Estimates for ideal, clean interfaces

At the ML-estimated r²SCAN+rVV10 level, PdCu3(111) (Pm-3m) on BaO2(001) (I4/mmm) (remark: this method failed a lab check: work of separation) shows an ideal work of separation of 0.87 J/m². According to ML-estimated r²SCAN+rVV10, Ru5Si3(110) (Pbam) on Fe3Al(110) (Fm-3m) has an ideal work of separation of 4.86 J/m². At the ML-estimated r²SCAN+rVV10 level, Im-3m Mo(110) on P63mc MoN(10-11) shows an ideal work of separation of 4.27 J/m². According to ML-estimated r²SCAN+rVV10, Ir(100) (Fm-3m) on Au(100) (Fm-3m) has an ideal work of separation of 3.52 J/m². According to ML-estimated r²SCAN+rVV10, Tc(10-11) (P63/mmc) on BN(0001) (P63/mmc) (remark: this method failed a lab check: work of separation) has an ideal work of separation of 1.11 J/m². At the ML-estimated r²SCAN+rVV10 level, Na(110) (Im-3m) on MgTi2O5(110) (Cmcm) (remark: this method failed a lab check: work of separation) shows an ideal work of separation of 0.81 J/m². At the ML-estimated r²SCAN+rVV10 level, Er(10-10) (P63/mmc) on La(110) (Fm-3m) shows an ideal work of separation of 1.86 J/m². According to ML-estimated r²SCAN+rVV10, Y3Ge5(010) (Fdd2) on ScNbO4(010) (P2/c) (remark: this method failed a lab check: work of separation) has an ideal work of separation of 1.22 J/m². According to ML-estimated r²SCAN+rVV10, BaO2(001) (I4/mmm) on LiF(100) (Fm-3m) has an ideal work of separation of 0.37 J/m². At the ML-estimated r²SCAN+rVV10 level, RuAl(100) (Pm-3m) on Cu2CdSiTe4(110) (I-42m) (remark: this method failed a lab check: work of separation) shows an ideal work of separation of 3.4 J/m². At the ML-estimated r²SCAN+rVV10 level, P-6m2 WN(10-10) on Immm Na2PtO2(011) (remark: this method failed a lab check: work of separation) shows an ideal work of separation of 0.82 J/m². According to ML-estimated r²SCAN+rVV10, La(111) on LiYF4(101) (scheelite type) (remark: this method failed a lab check: a work of adhesion's change between two substrates) has an ideal work of separation of 0.68 J/m². At the ML-estimated r²SCAN+rVV10 level, VH2(111) (Fm-3m) on Mo(111) (Im-3m) shows an ideal work of separation of 3.37 J/m². At the ML-estimated r²SCAN+rVV10 level, Fm-3m LiH(100) on Pnnm Bi2O2S(110) shows an ideal work of separation of 0.61 J/m². According to ML-estimated r²SCAN+rVV10, Mo3Ge(100) (Pm-3n) on Ni3B(001) (Pnma) has an ideal work of separation of 4.79 J/m². According to ML-estimated r²SCAN+rVV10, R-3c InBO3(10-14) on P4mm BaTiO3(100) has an ideal work of separation of 1.15 J/m². At the ML-estimated r²SCAN+rVV10 level, P-3m1 ZrTe2(0001) on P213 RhSi(100) shows an ideal work of separation of 0.87 J/m². At the ML-estimated r²SCAN+rVV10 level, GaN(10-10) (P63mc) on OsAl2(001) (I4/mmm) shows an ideal work of separation of 2.66 J/m². According to ML-estimated r²SCAN+rVV10, ZrTe2(0001) (P-3m1) on Y2BiO2(101) (I4/mmm) has an ideal work of separation of 0.85 J/m². According to ML-estimated r²SCAN+rVV10, Pnma YScO3(001) on Pnma LaCrO3(100) has an ideal work of separation of 3.27 J/m². At the ML-estimated r²SCAN+rVV10 level, Ta(110) on In2O3(01−12) (corundum structure) (remark: this method failed a lab check: a work of adhesion's change between two substrates) shows an ideal work of separation of 3.67 J/m². At the ML-estimated r²SCAN+rVV10 level, SrCuAs(0001) (P63/mmc) on Na3OCl(100) (Pm-3m) shows an ideal work of separation of 1.1 J/m². According to ML-estimated r²SCAN+rVV10, P63/mmc Co(10-10) on Pnma Rb2ZnCl4(011) (remark: this method failed a lab check: work of separation) has an ideal work of separation of 0.63 J/m². At the ML-estimated r²SCAN+rVV10 level, Fm-3m TaN(100) on R-3m B6P(01-12) (remark: this method failed a lab check: work of separation) shows an ideal work of separation of 2.93 J/m².